ML-r²SCAN gives LaYCu4Si4 [P21/m, no. 11] a bulk over shear modulus of 1.7.
ML-r²SCAN predicts that SrCa2Ag3 [P4/mmm] has a bulk over shear modulus of 2.4.
ML-r²SCAN predicts that La3Ti2B8W [P42/mnm, no. 136] has a bulk over shear modulus of 1.4.
ML-r²SCAN gives CaCoSe3N3 [P1, no. 1] a bulk over shear modulus of 2.2.
ML-r²SCAN predicts that Mo3CrGa2N2 [P3m1, no. 156] has a bulk over shear modulus of 1.9.
ML-r²SCAN predicts that Sr2ZnP2 [I4/mmm, no. 139] has a bulk over shear modulus of 1.8.
ML-r2SCAN+rVV10 predicts that TlIn3GeTeSe2 [Imma, no. 74] has a bulk over shear modulus of 2.1.
ML-r²SCAN gives CoRuSb4 [P2/m, no. 10] a bulk over shear modulus of 1.5.
ML-r2SCAN+rVV10 gives Ag2MgSnTe4 [I-4, no. 82] a bulk over shear modulus of 3.5.
ML-r²SCAN gives V4Pt2CP [P-3m1] a bulk over shear modulus of 2.2.
ML-r²SCAN predicts that CaGeF6 [Fm-3m, no. 225] has a bulk over shear modulus of 2.4.
ML-r2SCAN+rVV10 gives Ba3Cu2Zn2As4 [P-3m1, no. 164] a bulk over shear modulus of 1.6.